| Formula | Space group | Case | Method | Remark | Result |
|---|---|---|---|---|---|
| FeBiO4 | P21/c | - | ML-r²SCAN, quasi-harmonic to first order | - | r2SCAN-calculated average linear thermal expansivity at T = 300 K 5.8 ppm/K |
| Ca₁₀PtAu₂C₃S₂ | I4̄m2 | - | ML-r2SCAN meta-GGA | - | Drude plasma energy ħΩ_p 1.64 eV |
| Ba₂CaAl₂P₄ | C2/m | Pr-on-Ba substitution | ML-DD-RSH-CAM | further charges may be stable; 4f levels left out | (+/0) CTL above the VBM 1.03 eV |
| amorphous Si57Ba25Al18 oxide | - | - | ML-r²SCAN with HSE06's shift | a learned potential made the glass; this method failed a lab check | predicted Tauc optical gap 6.32 eV |
| CrVWO₆ | P3̄1c | - | ML-HSE06, on the structure from r²SCAN+U | - | optical dielectric constant 5.76 |
| Ti in Co at 500 K | - | - | ML-r2SCAN meta-GGA | - | free energy of solute segregation to grain boundaries -0.37 eV |
| VCoSi on an InGaP₂(001) substrate | - | - | ML-r²SCAN with HSE06 band edges | this method failed a lab check | n-SBH 0.84 eV |
| UN2 | Fm-3m | - | ML-r2SCAN meta-GGA | without LO-TO splitting | ω_max(Γ) 483 cm^-1 |
| Fm-3m Ir(111) on P6/mmm CoSn(0001) | - | - | ML-r²SCAN+rVV10 | this method failed a lab check | work of separation per unit area 4.82 J/m^2 |
| YInO₃/AgTaO₃ heterostructure, (001) orientation, at the in-plane lattice constant of K₀.₅Na₀.₅TaO₃ | - | - | an ML model of a dielectric-dependent hybrid + spin-orbit coupling | this method failed a lab check | valence band lineup (YInO₃ measured from AgTaO₃) -0.45 eV |
| BaCaMgSb2 | Cmc21 | - | ML-r²SCAN and r²SCAN+rVV10 | - | static k value 16.3 |
| Bi₁₂O₁₇(SiO₃) | R3 | (21̄1̄6) surface plane | ML-r2SCAN meta-GGA | - | surface formation energy 0.48 J/m^2 |
| VAu₆Zn | P4/mmm | - | ML-r2SCAN meta-GGA | - | bulk modulus B 142 GPa |
| GaW₂Os₄ | Fd3̄m | - | ML-r2SCAN meta-GGA | - | predicted E_gap 0.00 eV |
| MnRuO₄ | P3m1 | Mn hopping between interstitial positions, ion charge: 2, path: the easiest | ML-r²SCAN on a learned potential's paths | - | migration barrier 1.26 eV |
| Pt3BiLa2 | Cmcm | (111) surface | ML-DFT (PBEsol) | - | work function 3.45 eV |